Surrogate-model predictions for known or invented materials.

interface of SiGe (Ge content 93.75%) with SiGe (Ge content 25%), strained to Si (001); ML-HSE06 + spin-orbit coupling (remark: this method failed a lab check); hole barrier from the first layer into the second: 0.73 eV
TiSb2 (Pnnm), Sb and Ti on each other's sites, charge: 0; ML-DFT-r2SCAN; energy to exchange two nearby atoms: 3.50 eV
orthorhombic RbFe2Te3 (rubidium iron telluride) (Cmcm), (1 3 1) face; ML-RPBE; adsorption energy of H by RPBE: 0.44 eV
NbCr4W3 (P-31m), (10-10) surface; ML-DFT-r2SCAN; adsorption energy of OH by r2SCAN: -1.99 eV
hexagonal CaSn5In intermetallic (P63/mmc); ML-DFT-r2SCAN; energy of formation: -0.12 eV per atom
tetragonal Sr4Mg9Sc6Ag6 intermetallic (I4/mmm), (1 1 2) face; ML-DFT-r2SCAN; work function: 3.07 eV
tetragonal PbGe4V3 (I-42m); ML-r2SCAN+rVV10; shear modulus: 59 GPa
VCr3C3N (P-6m2), (0001) surface; ML-DFT-r2SCAN; work function: 5.56 eV
Pt3Sn(111)/antimony telluride monolayer contact; ML-r2SCAN+rVV10 with HSE06 band edges (remark: this method failed a lab check); electron barrier: -0.02 eV
monoclinic AgPa2La3SrTe2Se9 (C2/c); ML-r2SCAN+rVV10; hole mass: 1.35 m_e
triclinic ScB3O6 (P-1); ML-r2SCAN+U; static permittivity: 6.9
hexagonal BaPt2In9 intermetallic (P6/mmm); ML-DFT-r2SCAN; predicted band gap: 0.00 eV